Estimated by a model fitted to DFT

Crystal & System & Functional & Remark & -1/-3 level, VBM-referenced [eV] \\
\hline
polar orthorhombic HfO2 & Lu_Hf substitution beside barium on the hafnium site & ML-estimated HSE06 & shallow levels aren't counted & 1.69 \\